Estimates for ideal, clean interfaces

mullite-type Bi2Al4O9 (001)/tetragonal Cu2CdSnS4 (001) interface / surrogate r2SCAN+rVV10 / work of interfacial separation 0.4 J/m²
I41/amd ScPO4(110) on Fm-3m PbS(100) / surrogate r2SCAN+rVV10 / work of interfacial separation 0.4 J/m²
cubic PtAl (100)/tetragonal V5Si3 (100) interface / surrogate r2SCAN+rVV10 / work of interfacial separation 4.2 J/m²
Cmcm ScGe2(021) on I4/mmm Bi2O2Se(103) / surrogate r2SCAN+rVV10 (remark: this method failed a lab check: work of separation) / work of interfacial separation 1.2 J/m²
trigonal SiTe2 (01-11)/tetragonal YB4 (100) interface / surrogate r2SCAN+rVV10 / work of interfacial separation 1.8 J/m²
cubic Ge (100)/tetragonal Zn3P2 (001) interface / surrogate r2SCAN+rVV10 / work of interfacial separation 1.3 J/m²
L10 MnPt (001)/bcc W (110) interface / surrogate r2SCAN+rVV10 / work of interfacial separation 4.8 J/m²
Cd (0001) coating on tugarinovite-type MoO2 (−101) / surrogate r2SCAN+rVV10 (remark: this method has passed no lab check, and failed one on pairs that react) / work of separation (WoS) 0.6 J/m²